Estimates from a network trained on simulations for materials that may not exist (not simulated directly):

ML-r2SCAN+D4 run on BiHgO2Cl (P21/m), (100) surface finished: ionisation energy = 6.97 eV
ML-r2SCAN with HSE06 band edges run on PdGa5 in contact with AlN(000-1) (remark: this method failed a lab check) finished: electron barrier height = 2.78 eV
ML-DFT-r2SCAN run on Ge2LiN3 (Cmc21, #36) (remark: without LO-TO splitting) finished: maximum zone-center phonon frequency (no LO-TO splitting) = 859 cm-1
ML-r2SCAN+rVV10 run on RbScBr3 (P63/mmc) finished: formation energy from the elements = -1.89 eV per atom
ML-r2SCAN+rVV10 run on amorphous LaAlScOx (La:Al:Sc = 62:26:12) (remark: a learned potential made the glass) finished: elastic modulus (E) = 90 GPa
ML-r2SCAN+rVV10 with HSE06 band edges run on cubic BP(100)/trigonal SnS2(0001) finished: valence-band offset (BP minus SnS2) = 0.91 eV
ML-DFT-r2SCAN run on AgF4O13Se3Tl3 (P2, #3) finished: rigidity modulus = 12.5 GPa
ML-DFT-r2SCAN run on amorphous As70Y18Al12 oxide (remark: a learned potential made the glass) finished: ΔEf = -2.34 eV per atom